Output of a DFT surrogate for known or invented materials (not first-principles results).

ML-HSE06 + spin-orbit coupling gives the interface of In0.5625Al0.4375P with In0.0625Al0.625Ga0.3125As, strained to Al0.5Ga0.5P (110) (remark: this method failed a lab check) a CBO (In0.0625Al0.625Ga0.3125As relative to In0.5625Al0.4375P) of 0.13 eV. ML-HSE06 + spin-orbit coupling predicts that ZnSe/In0.3125Al0.25Ga0.4375As on AlAs0.375Sb0.625(001) (remark: this method failed a lab check) has a CBO (In0.3125Al0.25Ga0.4375As relative to ZnSe) of -0.23 eV.